Neural-network predictions for known or invented materials.

Ti2GeC (P63/mmc) by ML-r2SCAN, quasi-harmonic to first order → r²SCAN orientation-averaged coefficient of linear thermal expansion at 300 K 8 ppm/K
scandium aluminum hafnium strontium oxynitride glass (Al/(Sc+Al+Hf+Sr) = 0.25, Hf/(Sc+Al+Hf+Sr) = 0.25, Sr/(Sc+Al+Hf+Sr) = 0.22, N/(N+O) = 0.45) by ML-r2SCAN+rVV10 (remark: a learned potential made the glass) → elastic modulus 116 GPa
Sr5Zn2Bi (I4/mcm), Bi and Sr on each other's sites, charge: 0 by ML-r2SCAN meta-GGA → ΔE for site exchange of a nearby atom pair 3.0 eV
V(110) on B-ended ZrB2(0001) (aluminium diboride structure) by ML-r2SCAN+rVV10 (remark: this method failed a lab check) → work of separation 6.6 J/m2
Cs3Rb3V3Mo2Se14(11-20) surface (R-3c) by ML-r2SCAN meta-GGA → DFT-r2SCAN adsorption energy of atomic fluorine -0.6 eV
AlNi2AgTe2Se2 (P1) by ML-r2SCAN and r2SCAN+rVV10 → high-frequency dielectric constant 12
Bi2RhS4(3 1 -2) surface (C2/m) by ML-r2SCAN meta-GGA → work function φ 4.6 eV
Li8Th3HfTe12(2 6 -1) surface (C2) by ML-r2SCAN meta-GGA → surface energy σ 0.3 J/m2
Se0.83Si0.11Te0.06 glass by ML-r2SCAN+rVV10 (remark: a learned potential made the glass) → density 4.1 g/cc
cubic CaO(100) covered by tetragonal FeGa3(001) by ML-r2SCAN+rVV10 (remark: this method failed a lab check) → work of separation 1.0 J/m2
C16H18Br2N2Zn (P21/m) by ML-r2SCAN+rVV10 → formation energy from the elements -0.1 eV/atom
In(101) coating on La2O3(0001) by ML-r2SCAN+rVV10 with HSE06 band edges → n-type Schottky barrier 1.9 eV
cubic NaBr(110) on top of orthorhombic Bi2TeO6(010) by ML-r2SCAN+rVV10 with HSE06 band edges → VBO (NaBr − Bi2TeO6) 0.0 eV
Sc3In2Zn (P4/mmm) by ML-r2SCAN meta-GGA → ωp 3.3 eV
C6H4F2N2NiO (C2/c), temperature: 300 K by ML-r2SCAN+rVV10 → κL (isotopically pure) 2.7 W/mK
Ba2RhSbP (P21/m) by ML-HSE06 hybrid DFT → estimated energy gap 0.0 eV
Li2PtBr6(3 3 1) surface (Fm-3m), from the bulk band edges by ML-HSE06 hybrid DFT → ionization potential 7.5 eV
PbSbSeSF (C2/m) by ML-HSE06+D3 (remark: without LO-TO splitting) → highest-frequency Γ mode without LO–TO splitting 353 cm⁻¹
Ba3ThSe7 (Imm2), Va_Ba^0, Ba-rich by ML-r2SCAN+rVV10 → defect formation enthalpy ΔHf 7.1 eV
Ti3Cu5(1 0 1) surface (C2/m) by ML-r2SCAN meta-GGA → surface energy σ 2.1 J/m2
Li4WO5 (P-1), Cl_O, at the allowed chemical potentials that minimize its formation energy by ML-r2SCAN with HSE06 band edges (remark: further charges may be stable) → formation energy (EF = Eg/2) 0.7 eV
LaRuZn2Al (C2/m) by ML-r2SCAN meta-GGA → ωp 3.3 eV
Zn(10-10)–1L-MoSe2 interface by ML-r2SCAN+rVV10 → unrelaxed work of adhesion 0.4 J/m2
SiTeS (P21/c) by ML-r2SCAN and r2SCAN+rVV10 → total (electronic + ionic) dielectric constant 7
SrMn3HfN5 (P4/mmm) by ML-DFT-LDA → modulus of rigidity (G) 88 GPa
Si0.65K0.15Hf0.1Al0.1O1.72 glass by ML-r2SCAN+rVV10 (remark: a learned potential made the glass) → elastic modulus 58 GPa
HfO2 with a Re3Zr metal gate by ML-r2SCAN meta-GGA (remark: a learned potential made the glass; this method failed a lab check) → EWF 3.7 eV
La7Ni2Ag(0 1 0) surface (Aem2) by ML-r2SCAN meta-GGA → work function φ 2.7 eV
In2ZnHfS4 (I-42m) by ML-r2SCAN meta-GGA → high-frequency dielectric constant 7.7
Si0.75Ge0.125Sn0.125/Si0.71875Ge0.15625Sn0.125 heterojunction on Si(001) by ML-HSE06 with spin–orbit coupling (remark: this method failed a lab check) → CBO (Si0.71875Ge0.15625Sn0.125 − Si0.75Ge0.125Sn0.125) 0.0 eV
LaAgZn2Al (Imm2), Ag and Zn on each other's sites, charge: 0 by ML-r2SCAN meta-GGA → ΔE for site exchange of a nearby atom pair -0.1 eV
RhPb contact on 4H-SiC(000-1) by ML-r2SCAN with HSE06 band edges (remark: this method failed a lab check) → n-type Schottky barrier 1.3 eV